Estimates, from a fitted model

Each compound, then its ML-estimated volume per atom [Å³ per atom]
Mo9AuBr9: 23.9
Na2MgB4P4H20: 10.81
SbAsBaS4: 26.8
cubic CdPt (Fd-3m): 16.62
PrRbSe4: 29.8
monoclinic P3Sr2Zn2 (C2/m): 22.2
LuAl7Co3: 14.71
Ni2Be4P3: 10.80
Na4TaP2Br4O2: 24.1
Zn(IO4)2: 14.07
CsGaP2WO10: 15.42
LuCu2Si2: 15.27
Dy4CuGa12: 18.59
S2C6H7ClO9: 10.90
Gd3Mn: 27.7
ordered Cs1.5K1.5InF6: 19.50
Zn2Cu3Hg6S3O20: 13.18
Fe0.9Ru0.1: 12.17
Al0.9NiGe0.1: 12.05
KMnH2CSO6: 12.06
K3ScMn3F12: 15.07
BaInGaO4: 15.44
K3Ta5O14: 14.20
KPH2S2: 20.7